Surrogate-model predictions

Pnma TiSi(210) on Im-3m Li(100) by ML-predicted r2SCAN+rVV10 → work of separation 1.58 J/m²
Ce(001)/Ni$_2$Si(101) interface by ML-predicted r2SCAN+rVV10 (remark: this method has passed no lab check, and failed one on pairs that react) → work of separation 3.54 J/m²
AgMg(110)/TiAl-ended Ti$_3$AlN(001) interface by ML-predicted r2SCAN+rVV10 (remark: this method has passed no lab check, and failed one on pairs that react) → work of separation 2.11 J/m²
Fm-3m NaI(110) on Cmm2 V2MoO8(010) by ML-predicted r2SCAN+rVV10 → work of separation 0.44 J/m²
LaCuOSe(101)/AlPO$_4$(0001) by ML-predicted r2SCAN+rVV10 → work of separation 1.04 J/m²
Fm-3m CoSi2(111) on Fm-3m Pb(111) by ML-predicted r2SCAN+rVV10 → work of separation 1.82 J/m²
MnF$_2$(101)/TeO$_2$(101) by ML-predicted r2SCAN+rVV10 → work of separation 0.58 J/m²
Fd-3m YIr2(111) on R-3m CdCN2(01-12) by ML-predicted r2SCAN+rVV10 (remark: this method failed a lab check: work of separation) → work of separation 1.79 J/m²
Pd(111)/Cu$_2$GeS$_3$(010) by ML-predicted r2SCAN+rVV10 (remark: this method failed a lab check: work of separation) → work of separation 2.06 J/m²
OsSb$_2$(010)/BaSb$_2$O$_6$(11$\bar{2}$0) by ML-predicted r2SCAN+rVV10 → work of separation 1.15 J/m²
I4/mcm Ir3Si(110) on Cmc21 K2Se3(010) by ML-predicted r2SCAN+rVV10 (remark: this method failed a lab check: work of separation) → work of separation 2.63 J/m²
perovskite CaSnO$_3$(100)/Sr$_2$Nb$_2$O$_7$(010) by ML-predicted r2SCAN+rVV10 → work of separation 1.19 J/m²
MoP(0001)/GaS(0001) by ML-predicted r2SCAN+rVV10 (remark: this method failed a lab check: work of separation) → work of separation 1.3 J/m²
RbHoS$_2$(0001)/CoAl$_2$O$_4$(100) by ML-predicted r2SCAN+rVV10 → work of separation 0.5 J/m²
Fm-3m Ag(111) on Pm-3m CuAu3(110) by ML-predicted r2SCAN+rVV10 → work of separation 2.24 J/m²
Mo(110)/ReB$_2$(11$\bar{2}$0) interface by ML-predicted r2SCAN+rVV10 (remark: this method has passed no lab check, and failed one on pairs that react) → work of separation 5.59 J/m²
NbGa$_3$(112)/In$_6$S$_7$(001) by ML-predicted r2SCAN+rVV10 (remark: this method failed a lab check: work of separation) → work of separation 1.04 J/m²
Im-3m W(111) on Fm-3m LaMg3(111) by ML-predicted r2SCAN+rVV10 → work of separation 3.23 J/m²
Zr(10$\bar{1}$0)/Mo$_3$Si(110) by ML-predicted r2SCAN+rVV10 → work of separation 4.61 J/m²
Ir(001)/B-ended MoB$_2$(0001) interface by ML-predicted r2SCAN+rVV10 (remark: this method has passed no lab check, and failed one on pairs that react) → work of separation 4.98 J/m²
Cmce Ga(001) on Pm-3m HfRu(111) by ML-predicted r2SCAN+rVV10 → work of separation 4.01 J/m²
Fm-3m ZrN(100) on F-43m CdS(100) by ML-predicted r2SCAN+rVV10 (remark: this method failed a lab check: work of separation) → work of separation 1.03 J/m²
YH$_2$(110)/ZrCoBi(110) by ML-predicted r2SCAN+rVV10 (remark: this method failed a lab check: work of separation) → work of separation 1.74 J/m²
Pnma CaH2(011) on F-43m BeTe(110) by ML-predicted r2SCAN+rVV10 → work of separation 1.05 J/m²